# ML estimates for real and hypothetical materials (not simulated directly)

Task: estimate the ML-HSE06 result for substitutional C on the N site in orthorhombic WZn3N4 (Pmn21, orthorhombic) (remark: further charges may be stable).
Answer: E(+/0) - E_VBM 0.5 eV

Q: What does ML-r2SCAN with HSE06 band edges give for a Li interstitial in monoclinic yttrium carbodiimide (C2/m, monoclinic) (remark: further charges may be stable)?
A: The E(+/0) - E_VBM is 3.2 eV.

Task: estimate the ML-HSE06 result for substitutional F on the Te site in rhombohedral Bi3SbTe6 (R-3m, rhombohedral) (remark: further charges may be stable).
Answer: E(+/0) - E_VBM 0.6 eV

Task: estimate the ML-HSE06 result for substitutional Ho on the Ba site in cubic barium magnesium tungstate (Fm-3m, cubic) (remark: further charges may be stable; 4f levels left out).
Answer: E(+/0) - E_VBM 3.7 eV